* WIr2 [Immm]: ML-LDA E_form -0.24 eV per atom